Surrogate-model predictions

[estimated r²SCAN+rVV10] Pm-3n V3Ge(110) on Fd-3m LuIr2(110): work of separation = 5.74 J/m²
[estimated r²SCAN+rVV10] Cr(110) deposited on Mo2C(101) (remark: this method has passed no lab check, and failed one on pairs that react): work of separation = 4.04 J/m²
[estimated r²SCAN+rVV10] Cmcm CrB(021) on Pnnm OsP2(001) (remark: this method failed a lab check: work of separation): work of separation = 4.62 J/m²
[estimated r²SCAN+rVV10] cubic Cu3NbSe4(100) on a cubic NaBr(100) substrate: work of separation = 0.51 J/m²
[estimated r²SCAN+rVV10] monoclinic NbSb2(20-1) on a B2 YAg(110) substrate: work of separation = 2.31 J/m²
[estimated r²SCAN+rVV10] Ir(001) deposited on Ti-terminated Ti2SC(0001) (remark: this method has passed no lab check, and failed one on pairs that react): work of separation = 6.68 J/m²
[estimated r²SCAN+rVV10] I4/mmm Pt2Si(112) on P-3m1 CaMg2Sb2(0001) (remark: this method failed a lab check: work of separation): work of separation = 1.66 J/m²
[estimated r²SCAN+rVV10] B2 HoMg(110) on a cubic ZnS(110) substrate (remark: this method failed a lab check: work of separation): work of separation = 2.07 J/m²